Surrogate-model predictions

When F_i-Y_Ga in wurtzite GaN is calculated with surrogate HSE06, the pairing energy (positive if bound) for (Y_Ga–F_i)^1- from Y_Ga^0 + F_i^1- is 0.76 eV.

When N_O-C_O in monoclinic Ga2O3 is calculated with surrogate HSE06, the pairing energy (positive if bound) for (C_O–N_O)^5+ from C_O^4+ + N_O^1+ is 0.79 eV.

When Zn_i-Be_Zn in wurtzite ZnO is calculated with estimated HSE06, the pairing energy (positive if bound) for Fermi energy at the conduction band edge is 0.86 eV.

When N_i-Zr_Sn in tetragonal rutile SnO2 is calculated with estimated HSE06, the pairing energy (positive if bound) for (Zr_Sn–N_i)^1- from Zr_Sn^0 + N_i^1- is 0.55 eV.